Crystal, Symmetry, System, Theory, Remark, Result
YBiSc2O6, No. 26, -, ML-r2SCAN meta-GGA, -, bulk modulus 152 GPa
amorphous Ge31Sb6Te58S5, -, -, ML-r2SCAN with HSE06's shift, a learned potential made the glass; this method failed a lab check, predicted Tauc gap 0.52 eV
(104) CaTa2Ir2 surface, No. 139, -, ML-r2SCAN meta-GGA, -, surface energy 1.91 J/m²
Bi2MgS4, No. 166, B-on-Bi substitution (BBi), ML-r2SCAN+rVV10 with HSE06 band edges, further charges may be stable, transition level above valence band (0/-1) 1.63 eV
amorphous Ge7Ga11S16Te66, -, -, ML-r2SCAN+D3, a learned potential made the glass, predicted gap without tail states 0.98 eV
W3Ti on amorphous Al2O3, -, -, ML-r2SCAN meta-GGA, a learned potential made the glass; this method failed a lab check, effective work function 3.87 eV
"MoTa on top of a-HfO2, with 4.5 interfacial O atoms per nm²", -, -, ML-r2SCAN meta-GGA, a learned potential made the glass; this method failed a lab check, effective work function 4.09 eV
NbNi2Te2, No. 62, "neutral Ni vacancy (VNi), Ni-rich limit", ML-r2SCAN+rVV10, -, formation energy 1.03 eV
glassy C0.92H0.08 (density 2.555 g/cm³), -, -, ML-r2SCAN+rVV10, a learned potential made the glass, Young's modulus 404 GPa
Mg3Ga2AsI6Cl3, No. 9, -, ML-r2SCAN+rVV10, -, predicted band gap 2.24 eV
Sr-terminated SrZrO3(101) (orthorhombic perovskite structure) with a Na(110) overlayer, -, -, ML-r2SCAN+rVV10 with HSE06 band edges, -, electron barrier 1.32 eV
glassy B2O3-SiO2-P2O5 (molar ratio 46.3:50.7:3), -, -, ML-r2SCAN+rVV10, a learned potential made the glass, formation energy -2.67 eV/atom